NiAuAl [P6₃/mmc]
functional: ML-r2SCAN
product of resistivity and electron mean free path along the least favourable axis: 11.9 ×10⁻¹⁶ Ω m²

HgSb2Te [R3m]
functional: ML-r2SCAN+rVV10
elastic tensor component C13: 21 GPa

Zn₉Cr₅Ru₁₂Pt₆ [P31m]
functional: ML-r2SCAN
Debye velocity: 3.15 km s⁻¹

Mn₂NiSb₆ [C2/m]
functional: ML-r2SCAN
absorption cross section per particle volume (C_abs/V) for a small sphere immersed in water, 400 to 700 nm: 12.1 μm²/μm³

LaSc₂Ir [Cmcm]
functional: ML-r2SCAN
bulk resistivity × electron mean free path: 20.5 ×10⁻¹⁶ Ω m²

Ba3Pr2Cd12P6N6 [Fdd2]
functional: ML-r2SCAN+rVV10 and r2SCAN
frequency of the strongest IR mode: 334 cm-1

Li6SO6 [R-3]
functional: ML-r2SCAN
mn* parallel to the (001) plane: 0.74 m₀

CsCr2GaGeO10 [P-3m1]
functional: ML-r2SCAN+SOC
SOC-corrected r2SCAN band gap: 2.58 eV